According to ML-B3LYP, Gd2ScN3 [C2/m] has a static dielectric constant κ of 91. According to ML-DFT-r2SCAN, LaHfMg4SnPd5 [P1, #1] has an ωp of 3.0 eV. At the ML-r2SCAN+D3 level, amorphous Sb11Ge16As7Te57S9 (remark: a learned potential made the glass) shows a formation energy E_f of 0.0 eV per atom. According to ML-r2SCAN+U and HSE06, MnH2CPO6 [C2/m, #12] has a high-frequency dielectric constant of 2.5. According to ML-DFT-r2SCAN, Bi24Ga7BO48 [Cm, #8] has an ion-clamped dielectric constant (r²SCAN) of 5.2. According to ML-r2SCAN+rVV10, KNaGa2Sb8 [Cmcm, #63] (remark: without LO-TO splitting) has a maximum zone-center phonon frequency (no LO-TO splitting) of 217 1/cm. According to an ML model of a dielectric-dependent hybrid with spin–orbit coupling, a β-Al0.25In0.5Ga1.25O3/β-AlIn0.5Ga0.5O3 heterostructure, coherently strained to (010)-oriented β-AlIn0.25Ga0.75O3 (remark: this method failed a lab check) has a valence band offset Ev(β-Al0.25In0.5Ga1.25O3) − Ev(β-AlIn0.5Ga0.5O3) of 0.2 eV. According to ML-r2SCAN+rVV10, P6222 TaGe2(10-11) on P63mc GaN(11-20) (remark: this method failed a lab check) has an ideal work of separation (W_sep) of 1.9 J/m^2. According to ML-DFT-HSE06, Na2Pb3Br8 [R-3m, #166] has a static dielectric constant κ of 14. At the ML-r2SCAN+rVV10 with HSE06 band edges level, an InP(110)/CaF2(111) heterostructure shows a valence band offset Ev(InP) − Ev(CaF2) of 5.0 eV. At the ML-DFT-r2SCAN level, the (113) surface of Ba3O2(SO4) [Cmc21] shows a specific surface energy of 0.4 J/m^2. According to ML-DFT-r2SCAN, Cr2Pd3Rh4 [C2/m, #12] has a bulk modulus B0 of 199 GPa. At the ML-DFT-r2SCAN level, Zr2GeRbTe2 [P-4m2] shows a room-temperature resistivity of 40 micro-ohm cm. At the ML-r2SCAN+rVV10 level, Zn2(TeO3)Br2 [Pccn, #56] (remark: without LO-TO splitting) shows a maximum zone-center phonon frequency (no LO-TO splitting) of 823 1/cm. According to ML-DFT-r2SCAN, CaMgHfPt2 [I-4m2, #119] has a shear modulus of 28 GPa. According to ML-DFT-r2SCAN, YZr3Ir8 [Pmm2, #25] has a bulk modulus B0 of 243 GPa.